Estimated by a model fitted to DFT

formula & method & work of separation [J/m²] \\
\hline
MgAl2O4(110) (Fd-3m) deposited on AlGaAs2(112) (P-4m2) [zincblende (110)] & ML-estimated r2SCAN+rVV10 & 1.37 \\
MoO2(10-1) (P21/c) deposited on Pd2Ge(11-21) (P-62m) & ML-estimated r2SCAN+rVV10 & 1.25 \\